Surrogate-model predictions for real and hypothetical materials

## Co4DyB (P6/mmm)
ML-DFT-r2SCAN results
bulk modulus: 168 GPa

## LiInTe2 (I-42d)
ML-DFT-r2SCAN results
high-frequency dielectric constant: 6.30

## Pt5Ni5Sc6La4 (P2_1/c), (001) surface plane
an ML model of the study of adsorption in HSE06+D4 (starting from r2SCAN's structures) results
CO adsorption energy (HSE06+D4): -2.01 eV

## RbBO2N4 (C2/c), (001) surface plane
ML-r2SCAN+rVV10 results
ionization energy: 5.37 eV